Estimates for ideal, clean interfaces

Pt2B(0001) with a LiZn(111) overlayer
functional: ML-r2SCAN+rVV10
work of separation W_sep: 2.73 J m-2

Pm-3m ZrRh3(110) on P4/mmm CuAu(110)
functional: ML-r2SCAN+rVV10
work of separation W_sep: 3.41 J m-2

CuAu(101)/LiGaO2(010) interface
functional: ML-r2SCAN+rVV10
remark: this method failed a lab check: a work of adhesion's change between two substrates
work of separation W_sep: 1.14 J m-2

Os(0001) with an Au(110) overlayer
functional: ML-r2SCAN+rVV10
work of separation W_sep: 3.27 J m-2

LaCd(111) with a Ta2C(0001) overlayer
functional: ML-r2SCAN+rVV10
work of separation W_sep: 2.8 J m-2

VB2(10-11) with a RhTe(10-10) overlayer
functional: ML-r2SCAN+rVV10
work of separation W_sep: 1.57 J m-2

ZrPtGe(100) with an Y4C5(110) overlayer
functional: ML-r2SCAN+rVV10
work of separation W_sep: 2.72 J m-2

Pnma Ru2Si(100) on Fd-3m Si(110)
functional: ML-r2SCAN+rVV10
remark: this method failed a lab check: work of separation
work of separation W_sep: 4.87 J m-2